ML estimates for real and hypothetical materials (not simulated directly):

crystal, space group, case, theory, remark, result
Ca3(PO4)2 (tricalcium phosphate), R-3m, "La at the Ca position, growth conditions giving the lowest defect formation energy", ML-r2SCAN with HSE06 band edges, further charges may be stable, defect formation energy E^f for a mid-gap Fermi level 0.19 eV
HgCdTe2, P3m1, "La on Hg's site, in the growth that favours it most", ML-r2SCAN+rVV10 with HSE06 band edges, further charges may be stable, defect formation energy E^f for a mid-gap Fermi level 1.19 eV
C12H17NOZn, P-1, "H interstitial, growth conditions giving the lowest defect formation energy", ML-r2SCAN with HSE06 band edges, further charges may be stable, defect formation energy E^f for a mid-gap Fermi level 1.40 eV
O7PbTi3, P21/m, "Si at the Ti position, growth conditions giving the lowest defect formation energy", ML-r2SCAN with HSE06 band edges, further charges may be stable, defect formation energy E^f for a mid-gap Fermi level 0.84 eV
Rh4SbSc3Te3Zr, P-43m, interstitial Mg, "an ML model of the study of a defect (r2SCAN, against HSE06's band edges)", further charges may be stable, defect formation enthalpy at mid-gap E_F under the growth conditions most favourable to the defect 3.01 eV
BaY2O4 (barium yttrium oxide), Pnma, "Mg at the Y position, growth conditions giving the lowest defect formation energy", ML-r2SCAN with HSE06 band edges, further charges may be stable, defect formation energy E^f for a mid-gap Fermi level 0.54 eV
tetragonal indium sulfide, -, "P at the S position, growth conditions giving the lowest defect formation energy", ML-r2SCAN with HSE06 band edges, further charges may be stable, defect formation energy E^f for a mid-gap Fermi level 1.24 eV
At3Hg, C2, interstitial H, "an ML model of the study of a defect (r2SCAN, against HSE06's band edges)", further charges may be stable, defect formation enthalpy at mid-gap E_F under the growth conditions most favourable to the defect 1.25 eV